# Neural-network predictions for materials that may not exist (not calculations)

ML-RPBE run on FeNiB (131) in Fmmm finished: RPBE adsorption energy of H = -0.5 eV
an ML model of the study of adsorption in HSE06 (starting from r2SCAN+rVV10's structures) run on Be3AlAs3 in Pnma, (100) surface finished: HSE06 adsorption energy of S = -0.5 eV
ML-r²SCAN run on Co5Bi6Pt4S11 (011) in Amm2 finished: r²SCAN ΔE_ads(F) = -0.5 eV
ML-RPBE run on SrCaHf2O6 (001) in Pnma finished: RPBE adsorption energy of H = 1.0 eV
ML-RPBE run on SiBa3Al8O16 in P-1, (001) surface finished: OH adsorption energy (RPBE) = -0.9 eV
ML-RPBE run on Ta12Pt3C8 (11-22) in P63/mcm finished: RPBE adsorption energy of H = -0.8 eV
ML-r²SCAN run on CaIn2GeN4 (110) in Pmn21 finished: r²SCAN ΔE_ads(O) = 1.4 eV
an ML model of the study of adsorption in HSE06 (starting from r2SCAN+rVV10's structures) run on Bi3GeS3 in C2/c, (100) surface finished: ΔE_ads(CO) at the HSE06 level = 0.0 eV
an ML model of the study of adsorption in HSE06+D4 (starting from r2SCAN's structures) run on HfAl2Ge5Au10 (001) in I4/mmm finished: E_ads(H) from HSE06+D4 = 0.0 eV
ML-RPBE run on ThO2Si2 (103) in I4/mmm finished: RPBE adsorption energy of S = -1.7 eV
an ML model of the study of adsorption in HSE06 (starting from r2SCAN's structures) run on ScTaN2 in P63/mmc, (10-10) surface finished: ΔE_ads(OH) at the HSE06 level = -2.2 eV
ML-r²SCAN run on Zr2In (001) in I4/mmm finished: r2SCAN-calculated adsorption energy E_ads for OH = -1.9 eV
an ML model of the study of adsorption in HSE06+D4 (starting from r2SCAN's structures) run on La2PdPt (001) in Amm2 finished: E_ads(H) from HSE06+D4 = -0.7 eV
ML-RPBE run on Mg2Ge2AsP3 (010) in Pc finished: RPBE adsorption energy of O = 0.0 eV
ML-r²SCAN run on Ca6Tl5 (015) in Immm finished: r2SCAN-calculated adsorption energy E_ads for COOH = -2.3 eV
ML-RPBE run on Ti3Fe7Co16Pd4 (0001) in P-6m2 finished: RPBE adsorption energy of N = -0.1 eV